Learned estimates of DFT results (not first-principles results)

With ML-r2SCAN, quasi-harmonic to first order, we obtain for SmIr6B4 (P6/mmm) a mean linear thermal expansion at 300 K by r2SCAN of 6.2 10⁻⁶/K.

Calculations on trigonal W2Se3S (P3m1) with ML-r2SCAN+rVV10 yield a mean linear thermal expansion at 300 K of 7.4 ppm/K.

Calculations on Y5Os2O12 (C2/m) with ML-DFT-r2SCAN yield a mean linear thermal expansion at 300 K of 6.3 ppm/K.

With ML-r2SCAN, quasi-harmonic to first order, we obtain for cubic Ta3Nb3C (Fd-3m) a mean linear thermal expansion at 300 K by r2SCAN of 5.5 10⁻⁶/K.

With ML-r2SCAN, quasi-harmonic to first order, we obtain for triclinic Ba3HfV4P6O28 (P-1) a mean linear thermal expansion at 300 K by r2SCAN of 7.6 10⁻⁶/K.

With ML-r2SCAN, quasi-harmonic to first order, we obtain for CrCuC10 (Pnma) a mean linear thermal expansion at 300 K by r2SCAN of 7.0 10⁻⁶/K.

Calculations on monoclinic La8Cu2In (C2/m) with ML-r2SCAN, quasi-harmonic to first order yield a mean linear thermal expansion at 300 K by r2SCAN of 12.6 10⁻⁶/K.

Calculations on tetragonal LiHg2AlS4 (I-4) with ML-r2SCAN, quasi-harmonic to first order yield a mean linear thermal expansion at 300 K by r2SCAN of 7.5 10⁻⁶/K.

Calculations on hexagonal Nb2NSe2 (P6_3mc) with ML-r2SCAN, quasi-harmonic to first order yield a mean linear thermal expansion at 300 K by r2SCAN of 8.9 10⁻⁶/K.

Calculations on orthorhombic Sr2TiSnO6 (Pma2) with ML-DFT-r2SCAN yield a mean linear thermal expansion at 300 K of 8.7 ppm/K.

Calculations on Sm2Nb9Mo2C9 (P-4m2) with ML-DFT-r2SCAN yield a mean linear thermal expansion at 300 K of 5.2 ppm/K.

With ML-r2SCAN, quasi-harmonic to first order, we obtain for tetragonal ZrAu4Te2 (P4_2/mnm) a mean linear thermal expansion at 300 K by r2SCAN of 16.3 10⁻⁶/K.

With ML-r2SCAN, quasi-harmonic to first order, we obtain for monoclinic Ba4PbWO8 (C2/m) a mean linear thermal expansion at 300 K by r2SCAN of 12.0 10⁻⁶/K.

With ML-r2SCAN, quasi-harmonic to first order, we obtain for Ca2TaN3 (C2/c) a mean linear thermal expansion at 300 K by r2SCAN of 9.5 10⁻⁶/K.

Calculations on orthorhombic Ba2RuRh4B4 (Fmmm) with ML-r2SCAN, quasi-harmonic to first order yield a mean linear thermal expansion at 300 K by r2SCAN of 8.4 10⁻⁶/K.

With ML-r2SCAN, quasi-harmonic to first order, we obtain for Gd24Os2O9 (P42/mnm) a mean linear thermal expansion at 300 K by r2SCAN of 10.1 10⁻⁶/K.